ML estimates for materials that may not exist:

ML-r2SCAN+rVV10 gives monolayer Sb2Te3 on HfTe2 an unrelaxed work of separation W_sep of 0.25 J/m2. ML-r²SCAN gives Yb3YRh8P8 in P4/mmm a predicted energy gap of 0.00 eV. ML-r²SCAN gives cubic Ga2 Mg1 O4 in Fd-3m a static relative permittivity of 9.7. ML-r2SCAN+rVV10 with HSE06 band edges gives I4/mmm Ba2PbO4(001) on I-42d AgGaTe2(110) a valence band step from AgGaTe₂ to Ba₂PbO₄ of -1.93 eV. ML-DD-RSH-CAM with spin-orbit coupling gives Ag2HfSe3 in C2/m a predicted energy gap of 1.75 eV. ML-r2SCAN with HSE06 band edges gives NbAu₂ on an α-Ga₂O₃(11-20) substrate (remark: this method failed a lab check) an electron barrier height of 0.66 eV. ML-r²SCAN predicts that a neutral strontium vacancy (VSr) in triclinic As2 Ca1 Lu2 O11 Sr1 in P-1 (strontium-rich environment) has a formation energy E_f of 10.63 eV. ML-r2SCAN+rVV10 on a learned potential's paths gives vacancy-mediated nickel self-diffusion in monoclinic Fe1 Ni3 S4 in C2/m (ion charge: 2, path: the easiest) an E_mig of 0.87 eV. ML-RPBE gives the (110) monoclinic Be1 Li4 O3 surface in Cc a RPBE ΔE_ads(*C) of 4.53 eV. ML-r²SCAN predicts that a dilute solid solution of zinc in cubic Cr in Im-3m has a solution energy relative to the elemental solute of 0.48 eV. ML-HSE06 + spin-orbit coupling predicts that In0.5Ga0.5P/Si0.875Ge0.0625Sn0.0625 on GaAs(001) (remark: this method failed a lab check) has a conduction band step from In₀.₅Ga₀.₅P to Si₀.₈₇₅Ge₀.₀₆₂₅Sn₀.₀₆₂₅ of -0.58 eV. ML-r²SCAN predicts that the (102) orthorhombic B4 Ru1 Sb1 surface in Pmma has a vacuum work function of 4.69 eV. ML-r²SCAN predicts that the interchange of one Sr atom and one Ga atom in orthorhombic Ga1 Sr1 in Cmcm (charge: 0) has a swap energy ΔE_swap for two nearby atoms of 2.74 eV. ML-r2SCAN+D3 gives amorphous Ge8Ga5Si82Se5 (remark: a learned potential made the glass) a ΔE_form of -0.40 eV per atom. ML-r²SCAN gives Sr3Cu2Zn9 in Immm a plasma frequency of 4.33 eV. ML-r2SCAN+U predicts that monoclinic F1 I2 Sb1 in Cm has a shear elastic modulus of 5.3 GPa. ML-r²SCAN predicts that tetragonal Be1 Ca1 Cu7 O44 Ra14 W7 in I4/mmm has an electron effective mass of 2.25 m_0. ML-HSE06 gives tetragonal Cu8 Hf1 Nb2 O9 Rb2 in I4/mmm a predicted energy gap of 0.00 eV. ML-r²SCAN gives tantalum-germanium glass (38 at.% Ta and 62 at.% Ge, 2.102 g/cc) (remark: a learned potential made the glass) a low-frequency dielectric constant of 19.1. ML-r²SCAN predicts that P-Si-B-O glass (cation ratio P:Si:B = 35:33:32) (remark: a learned potential made the glass) has a low-frequency dielectric constant of 4.13. an ML model of the study of adsorption in HSE06 (starting from r2SCAN's structures) predicts that the (110) tetragonal Co4 Pd1 surface in I4/m has a CO adsorption energy (HSE06) of -1.59 eV. ML-r2SCAN+rVV10 predicts that orthorhombic Cu5 P4 V1 in Cmc2₁ has a predicted energy gap of 0.00 eV. ML-r²SCAN gives hexagonal Al1 Mg2 Pd8 in P-6m2 a bulk modulus of 147 GPa. ML-r2SCAN+rVV10 predicts that 1L-WSi₂N₄/Rh(110) has an unrelaxed work of separation W_sep of 0.83 J/m2.